Estimated by a model fitted to DFT

Formula & Symmetry & System & Method & Result \\
\hline
monoclinic HfO2 & - & Li_Hf-H_i complex & surrogate HSE06 & binding energy for all-neutral constituents 5.42 eV \\
wurtzite AlN & - & nearest-neighbour configuration of one P atom in place of a host Al atom and Si at a site normally held by N & ML-estimated HSE06 & association energy for P_Al(+2) + Si_N(0) → P_Al–Si_N(+2) 1.37 eV \\
rutile SnO2 & - & nearest-neighbor pair of interstitial manganese and aluminum in place of one tin atom & ML-HSE06 & binding energy (positive if they attract) (Al_Sn(0) + Mn_i(+3) → Al_Sn–Mn_i(+3)) 2.18 eV \\
germanium & - & first-neighbour pair formed by the C-on-Ge substitution and the Mn interstitial & surrogate HSE06 & binding energy for C_Ge(0) + Mn_i(+1) → C_Ge–Mn_i(+1) 0.29 eV \\
zinc-blende GaP & F-43m & Ge_Ga-In_Ga complex & estimated HSE06 & binding energy (positive if they attract) (Fermi level at mid-gap) 0.02 eV \\
wurtzite GaN & - & W_Ga substitutional defect with an extra Fe atom between lattice sites as its nearest neighbour & ML-HSE06 & association energy for W_Ga(0) + Fe_i(0) + e⁻ → W_Ga–Fe_i(-1) 0.87 eV \\
α-Al2O3 & - & nearest-neighbor pair of a Na_i interstitial and an extra, interstitial H atom & surrogate HSE06 & binding energy with pair and constituents neutral 4.06 eV \\
monoclinic ZrO2 & - & tungsten atom occupying a zirconium site paired with a cobalt interstitial & ML-predicted HSE06 & binding energy (positive if they attract) (W_Zr(0) + Co_i(0) → W_Zr–Co_i(0)) 0.47 eV \\
diamond cubic Si & Fd-3m & nickel atom at an interstitial site beside germanium replacing a silicon atom & surrogate HSE06 & binding energy (positive if they attract) (Fermi level at mid-gap) -0.07 eV \\
wurtzite ZnO & - & nearest-neighbor pair of a Ga atom occupying a Zn site and Cd on the Zn site & ML-estimated HSE06 & binding energy for Cd_Zn(0) + Ga_Zn(+1) → Cd_Zn–Ga_Zn(+1) 0.07 eV \\
3C-SiC & F-43m & In on Si's site next to Pt on Si's site & ML-HSE06 & binding energy evaluated at mid-gap 0.15 eV \\
2H-WS2 & P63/mmc & nearest-neighbor pair of Zn replacing a W atom and a La_W substitution & ML-estimated HSE06 & charge-conserving binding energy for La_W(-1) + Zn_W(-2) → La_W–Zn_W(-3) -0.15 eV \\
zinc-blende GaSb & - & Cl at a site normally held by Sb in the first coordination shell of substitutional Ga on the Sb site & estimated HSE06 & binding energy evaluated at the conduction band's bottom 0.29 eV \\
β-Si3N4 & P63/m & Y occupying one Si site immediately neighbouring the Al-on-Si substitution & ML-HSE06 & defect-pair binding energy for Al_Si(0) + Y_Si(+1) → Al_Si–Y_Si(+1) 0.51 eV \\
beta-gallium sesquioxide & C2/m, no. 12 & lithium interstitial next to the vanadium interstitial & ML-estimated HSE06 & pairing energy for Li$_{i}$ (q = +1) + vanadium$_{i}$ (q = +2) -> (Li$_{i}$-vanadium$_{i}$) (q = +3) (> 0 is attractive) -0.58 eV \\
c-BN & - & nearest-neighbor pair of Zn in place of one B atom and Y on the B site & ML-estimated HSE06 & binding energy (positive if they attract) (Y_B(+1) + Zn_B(+1) → Y_B–Zn_B(+2)) 0.86 eV \\